Estimates, from a fitted model

Columns: ML-estimated refractive index; ML-estimated Debye temperature Θ_D [kelvin]; ML-estimated volume per atom [Å³/atom]; ML-estimated polycrystalline bulk modulus [GPa]; ML-estimated band gap [eV]
K2SeCl4 1.65 179 29.3 13.2 2.67
Ag2 K2 O5 Te1 [P4_2/mnm, tetragonal] 1.91 259 16.17 59 2.31
Fe2 S11 Sc4 Sm2 2.83 333 20.1 79 0.91
CaSn0.9Mn0.1Ga2O6 1.87 452 12.42 127 3.78
Mg3(AlO3)2 1.71 807 9.63 175 7.63
B1 La3 O3 S3 2.33 327 18.55 89 2.66
H2 Zn1 1.93 326 11.14 23.2 4.64
Al2 Br2 O4 Si1 1.64 357 18.35 41.3 6.91
Fe5 K1 O8 2.31 499 11.91 146 1.96
Br1 F1 Mo2 Na6 O8 1.63 316 16.15 38.1 4.51
Cs9Sb4Cl21 1.77 139 34.5 12.1 3.18
Cl2 In4 S5 2.39 213 23.7 32.8 2.45
H8 O12 S2 Sn1 1.55 342 9.97 23.8 5.59
SrSc2H4Ge2O10 1.77 489 10.99 87 5.25
Mn2 O12 Se3 Tl2 1.87 240 15.17 38.0 3.02
H11 Lu2 O17 S4 Y1 1.61 341 10.76 39.3 7.11
Cl8 Co2 I6 Li4 Te3 2.19 154 28.6 17.6 1.74
O4 Rh1 Si1 2.64 543 10.66 144 1.62
Cr2 O8 Rb2 Sr1 [R-3m, rhombohedral] 1.83 285 16.20 40.1 2.73
As1 Ba1 Na1 O4 1.69 344 15.14 60 5.25
O10 P2 Sr1 Zr2 1.76 491 13.54 83 5.52
N2H8PdF6 1.49 333 8.89 23.2 3.62
Cu2 O12 Rb2 S3 1.62 305 14.02 33.5 2.85
Ag1 Cl1 H6 O7 1.53 248 10.05 25.0 4.79